ML-r2SCAN+rVV10 predicts that 1L-BiOCl on a Tl (0001) electrode has a work per unit area to rigidly separate the interface of 0.3 J m-2.

ML-r2SCAN+rVV10 predicts that 1L-MoS2 on a Fe (110) electrode has a work per unit area to rigidly separate the interface of 1.6 J m-2.

ML-r2SCAN+rVV10 predicts that monolayer MoS2 on NbSe2 has a work per unit area to rigidly separate the interface of 0.3 J m-2.

ML-r2SCAN+rVV10 predicts that 1L-α-In2Se3 (octahedral In down) on a CoSi2 (111) electrode has a work per unit area to rigidly separate the interface of 1.2 J m-2.

ML-r2SCAN+rVV10 predicts that monolayer arsenene on TiC(100) has a work per unit area to rigidly separate the interface of 0.6 J m-2.

ML-r2SCAN+rVV10 gives 1L-PdS2 on a ZrSiSe electrode a work per unit area to rigidly separate the interface of 0.3 J m-2.

ML-r2SCAN+rVV10 gives 1L-TiS3 on an IrTe2 electrode a work per unit area to rigidly separate the interface of 0.3 J m-2.

ML-r2SCAN+rVV10 gives 1L-WSe2 on a VSe2 electrode a work per unit area to rigidly separate the interface of 0.3 J m-2.

ML-r2SCAN+rVV10 predicts that 1L-arsenene on a Tl (10-10) electrode has a work per unit area to rigidly separate the interface of 0.4 J m-2.

ML-r2SCAN+rVV10 gives 1L-WSe2 on an Ag (111) electrode a work per unit area to rigidly separate the interface of 0.6 J m-2.

ML-r2SCAN+rVV10 predicts that monolayer BiOCl on Cu(111) has a work per unit area to rigidly separate the interface of 0.4 J m-2.

ML-r2SCAN+rVV10 predicts that 1L-GaSe on a NiSi2 (111) electrode has a work per unit area to rigidly separate the interface of 0.3 J m-2.

ML-r2SCAN+rVV10 predicts that 1L-MoSi2N4 on a Sn (100) electrode has a work per unit area to rigidly separate the interface of 0.3 J m-2.

ML-r2SCAN+rVV10 predicts that 1L-WS2 on a graphite electrode has a work per unit area to rigidly separate the interface of 0.3 J m-2.

ML-r2SCAN+rVV10 gives 1L-HfSe2 on a Ta (110) electrode a work per unit area to rigidly separate the interface of 1.9 J m-2.

ML-r2SCAN+rVV10 predicts that monolayer WSi2N4 on Ni(111) has a work per unit area to rigidly separate the interface of 0.5 J m-2.

ML-r2SCAN+rVV10 gives 1L-HfS2 on a Rh (111) electrode a work per unit area to rigidly separate the interface of 1.6 J m-2.

ML-r2SCAN+rVV10 gives monolayer PtSe2 on NbSe2 a work per unit area to rigidly separate the interface of 0.3 J m-2.

ML-r2SCAN+rVV10 gives 1L-BiOI on an Au (111) electrode a work per unit area to rigidly separate the interface of 0.4 J m-2.

ML-r2SCAN+rVV10 predicts that 1L-α-In2Se3 (tetrahedral In down) on a Re (10-10) electrode has a work per unit area to rigidly separate the interface of 4.6 J m-2.

ML-r2SCAN+rVV10 predicts that 1L-PtTe2 on a NbS2 electrode has a work per unit area to rigidly separate the interface of 0.4 J m-2.

ML-r2SCAN+rVV10 predicts that 1L-SnO on a Ti3C2Cl2 electrode has a work per unit area to rigidly separate the interface of 0.2 J m-2.

ML-r2SCAN+rVV10 gives 1L-ZrS3 on a NbN (100) electrode a work per unit area to rigidly separate the interface of 2.6 J m-2.

ML-r2SCAN+rVV10 predicts that 1L-WSSe (Se side down) on an Y (10-10) electrode has a work per unit area to rigidly separate the interface of 1.4 J m-2.

ML-r2SCAN+rVV10 gives 1L-GaTe on a ZrSiS electrode a work per unit area to rigidly separate the interface of 0.3 J m-2.

ML-r2SCAN+rVV10 predicts that 1L-HfS2 on a TaC (100) electrode has a work per unit area to rigidly separate the interface of 1.0 J m-2.

ML-r2SCAN+rVV10 predicts that monolayer WSSe (S side down) on Tl(10-10) has a work per unit area to rigidly separate the interface of 0.4 J m-2.

ML-r2SCAN+rVV10 gives 1L-GeS on a NiAl (110) electrode a work per unit area to rigidly separate the interface of 1.3 J m-2.

ML-r2SCAN+rVV10 predicts that 1L-MoSi2N4 on a Ni (111) electrode has a work per unit area to rigidly separate the interface of 0.5 J m-2.

ML-r2SCAN+rVV10 gives 1L-α-In2Se3 (tetrahedral In down) on a Ca2N electrode a work per unit area to rigidly separate the interface of 3.1 J m-2.

ML-r2SCAN+rVV10 predicts that 1L-α-In2Se3 (octahedral In down) on a Mo (111) electrode has a work per unit area to rigidly separate the interface of 4.3 J m-2.

ML-r2SCAN+rVV10 predicts that 1L-PtSe2 on a Cd (10-10) electrode has a work per unit area to rigidly separate the interface of 0.5 J m-2.